rhombohedral Pt₃Te₄ (0001)/cubic HfMo₂ (110) junction, coincidence cell 2
functional: ML-r2SCAN+rVV10
interfacial contact potential: 0.78 eV